- tetragonal Zn5AuY (P4/mmm, tetragonal): ML-DFT-r2SCAN imaginary dielectric function ε2 (interband only) at 0.75 eV 44
- Nb3Al4Co5Ni2Ru (R-3m): ML-DFT-r2SCAN imaginary dielectric function ε2 (interband only) at 0.75 eV 28
- La6RuIr (R-3): ML-DFT-r2SCAN imaginary dielectric function ε2 (interband only) at 0.75 eV 43
- triclinic Au2Ag2Pd (P-1, triclinic): ML-DFT-r2SCAN imaginary dielectric function ε2 (interband only) at 0.75 eV 24
- Ti3GaAl2 (P4/mmm): ML-DFT-r2SCAN imaginary dielectric function ε2 (interband only) at 0.75 eV 29
- Sr4CuAu2Sb8 (I-42m): ML-r2SCAN+rVV10 imaginary dielectric function ε2 (interband only) at 0.75 eV 33
- Ta3Ru4Zn (Pmmm): ML-DFT-r2SCAN imaginary dielectric function ε2 (interband only) at 0.75 eV 25
- cubic Ag2Y2GeSi (P-43m, cubic): ML-DFT-r2SCAN imaginary dielectric function ε2 (interband only) at 0.75 eV 8
- hexagonal RuPdTi2 (P6_3/mmc, hexagonal): ML-DFT-r2SCAN imaginary dielectric function ε2 (interband only) at 0.75 eV 48
- Mn3Ga3Cu2Pt4 (P4/mmm): ML-DFT-r2SCAN imaginary dielectric function ε2 (interband only) at 0.75 eV 39
- tetragonal Pt3Sn2Ni5Mg (I422, tetragonal): ML-DFT-r2SCAN imaginary dielectric function ε2 (interband only) at 0.75 eV 61
- triclinic CoFe3Si4 (P1, triclinic): ML-DFT-r2SCAN imaginary dielectric function ε2 (interband only) at 0.75 eV 19
- Al5Te (Cm): ML-DFT-r2SCAN imaginary dielectric function ε2 (interband only) at 0.75 eV 97
- orthorhombic Pd15Ni10Cu4La (Imm2, orthorhombic): ML-DFT-r2SCAN imaginary dielectric function ε2 (interband only) at 0.75 eV 63
- rhombohedral NiTa7 (R-3m, rhombohedral): ML-DFT-r2SCAN imaginary dielectric function ε2 (interband only) at 0.75 eV 78
- orthorhombic Ga5CuY6 (Immm, orthorhombic): ML-DFT-r2SCAN imaginary dielectric function ε2 (interband only) at 0.75 eV 14